# Machine-learning estimates for real and hypothetical materials (not calculations)

We ran ML-r2SCAN+rVV10 on a K(110) coating on Mo-terminated SrMoO3(001) and found that its spacing is 2.27 Å.
When a Pd(001) coating on YPO4(100) is calculated with ML-r2SCAN+rVV10, the spacing is 1.94 Å.